# Neural-network predictions for known or invented materials (not calculations)

crystal & symmetry & functional & reflectance (550 nm) [%] \\
\hline
Ca$_{2}$AgCu & P4/mmm & ML-r²SCAN & 64 \\